compound, space group, system, theory, remark, result
CuAlGeSiP4, I-4, interstitial hydrogen, "an ML model of the study of a defect (r2SCAN, against HSE06's band edges)", further charges may be stable, "defect formation energy for a midgap Fermi level, minimized over the allowed atomic chemical potentials 1.68 eV"
SnC2NH8I3, C2, -, ML-r2SCAN, -, direction-averaged coefficient of linear thermal expansion (CLTE) at room temperature 26.2 10⁻⁶/K
Mg3Zn3As4O12, P21, -, ML-r2SCAN, without LO-TO splitting, maximum zone-center phonon frequency (no LO-TO splitting) 822 cm^-1
CoPt(001) grown on Ti2AlC(0001), -, -, ML-r2SCAN+rVV10, this method failed a lab check, work of interfacial separation 5.88 J m-2
ThN(111)/AgAlSe2(110) interface, -, -, ML-r2SCAN+rVV10 with HSE06 band edges, this method failed a lab check, electron injection barrier 0.36 eV
amorphous Al0.55Ge0.37Ta0.08Ox, -, -, ML-r2SCAN+rVV10, a learned potential made the glass, Young's modulus of elasticity 113 GPa
Pb(111) on top of KTaO3(110) (cubic perovskite structure), -, -, ML-r2SCAN+rVV10 with HSE06 band edges, -, electron injection barrier -0.48 eV
Nb2CBi2, R-3m, -, ML-r2SCAN, -, formation energy per atom -0.32 eV/atom
Sr2PdZn5, Cmcm, -, ML-r2SCAN, -, plasma energy 3.68 eV
NaAgSnBr6, P222, -, ML-r2SCAN+rVV10, -, effective mass of a hole (m*h) 3.11 m_e
Ti(0001) on top of ZnGa2O4(001) (spinel structure), -, -, ML-r2SCAN+rVV10 with HSE06 band edges, -, electron injection barrier 0.25 eV
amorphous Ge0.91Ba0.09Ox, -, -, ML-r2SCAN+rVV10, a learned potential made the glass, formation energy E_f -1.83 eV/atom
Ba4Cu3SbAs3AuS12, P1, -, ML-r2SCAN, -, direction-averaged coefficient of linear thermal expansion (CLTE) at room temperature 16.3 10⁻⁶/K
BiGeSe4, P2_12_12, substitutional fluorine on the selenium site, "an ML model of the study of a defect (r2SCAN, against HSE06's band edges)", further charges may be stable, "defect formation energy for a midgap Fermi level, minimized over the allowed atomic chemical potentials 0.86 eV"
Rb3GaFe3CoO9, P-1, -, ML-r2SCAN+U, -, effective mass of a hole (m*h) 10.9 m_e
amorphous Te0.79As0.21, -, -, ML-HSE06, a learned potential made the glass, estimated band gap Eg excluding band-tail states 1.19 eV
Li2CuGa2AlTe6, I-42d, -, ML-r2SCAN, -, formation energy per atom -0.64 eV/atom
amorphous SiO2/HfO2 with an oxide layer of 50% Ge and 50% Ca, -, -, ML-r2SCAN, a learned potential made the glass; this method failed a lab check; the HfO2 is largely crystalline, ΔVth -0.468 V
SrMgAl2In, I-4m2, -, ML-r2SCAN, -, formation energy per atom -0.31 eV/atom
amorphous Sn0.69In0.14Al0.09Ca0.08Ox, -, -, ML-r2SCAN, a learned potential made the glass, zero-frequency dielectric constant 14.2
amorphous In27Se41Te32, -, -, ML-r2SCAN+rVV10, a learned potential made the glass, Young's modulus of elasticity 25.9 GPa
Co2Ru, Cmcm, -, ML-r2SCAN, -, formation energy per atom 0.16 eV/atom
LaCsO2, C2/c, -, ML-HSE06, without LO-TO splitting, maximum zone-center phonon frequency (no LO-TO splitting) 471 cm^-1
C6H5NO7RuS, P-1, -, ML-r2SCAN+rVV10, -, shear modulus μ 10.1 GPa
Sc6Ga2CuTe7, P4_2/mcm, -, ML-r2SCAN+rVV10, -, K0 62 GPa
Sb(0001) on top of TiO2-terminated SrTiO3(001) (cubic perovskite structure), -, -, ML-r2SCAN+rVV10, this method failed a lab check, work of separation (WoS) 0.42 J m-2
Hf2GaGe, Pmma, -, ML-r2SCAN, -, shear modulus μ 67 GPa
C, P63/mmc, dilute Fe solute, ML-r2SCAN+rVV10, -, dissolution energy from the elemental solute 5.31 eV
ordered BaSe0.8S0.2, Immm, substitutional iron on the barium site, ML-r2SCAN+rVV10 with HSE06 band edges, further charges may be stable, (0/+) donor level above the valence band 0.90 eV
Ba2NbTe3, P-6m2, -, ML-r2SCAN, -, estimated Eg 0.00 eV
Y3MgGe2, P4/mmm, -, ML-r2SCAN, -, estimated Eg 0.00 eV
K2HgO2(001) grown on BiAlO3(11-20), -, -, ML-r2SCAN+rVV10, this method failed a lab check, work of interfacial separation 0.55 J m-2